# Neural-network predictions for materials that may not exist

According to ML-r²SCAN+rVV10, PdCl2 (C2/c) (at 300 K) has a lattice thermal diffusivity of 2.80 mm²/s.
At the ML-r2SCAN level, monoclinic MgBe3Zn3CdS8 (Cm) (at T = 300 K) shows a lattice thermal diffusivity of 5.0 mm²/s.
At the ML-r2SCAN level, monoclinic AlGa7N8 (aluminum gallium nitride) (Cm) (at T = 300 K) shows a lattice thermal diffusivity of 51 mm²/s.
At the ML-r²SCAN+rVV10 level, monoclinic CaCdP2S6 (C2) (at T = 300 K) shows a lattice thermal diffusivity of 0.96 mm²/s.
At the ML-r2SCAN level, Dy3BO6 (Cmc21) (at 300 K) shows a lattice thermal diffusivity of 1.94 mm²/s.
At the ML-r²SCAN+U level, SiAmBiNiO6 (P1) (at 300 K) shows a lattice thermal diffusivity of 0.81 mm²/s.
According to ML-r2SCAN, CuScS2 (P-4m2) (at 300 K) has a lattice thermal diffusivity of 1.92 mm²/s.
According to ML-r²SCAN+rVV10, rhombohedral Rb3Y2Cl9 (rubidium yttrium chloride) (R-3c) (at T = 300 K) has a lattice thermal diffusivity of 0.297 mm²/s.